Estimates, from a fitted model

# ML-estimated band gap [electron-volts]; ML-estimated average volume per atom [Å³ per atom]; ML-estimated Debye temperature [kelvins]; ML-estimated formation enthalpy [eV/atom]; ML-estimated optical dielectric constant
LaSi0.6Fe3.4P12: 0.26 14.38 670 -0.58 20.1
calcium tin selenide Ca2SnSe4: 1.67 29.1 210 -1.42 5.4
tetragonal Sb0.7Cu3As0.3S4 (I-42m): 0.98 19.29 310 -0.28 9.9
Ag4Ge2S11Sc2Zn2: 2.28 20.8 270 -0.87 6.2
dysprosium zirconium selenide Dy2ZrSe5: 0.90 22.8 250 -1.88 9.9
AlAs3F9Nb3: 1.53 15.72 300 -2.51 5.1
potassium cesium fluoride K0.08Cs0.92F: 9.59 26.7 170 -2.87 2.18
rhodium cobalt arsenide Rh0.03Co0.97As2: 0.44 15.38 470 -0.32 30.4